Formula; Functional; Remark; Φ_Bn [eV]
monolayer SnSe on Au(111); ML-r²SCAN+rVV10 with HSE06 band edges; this method failed a lab check; 1.0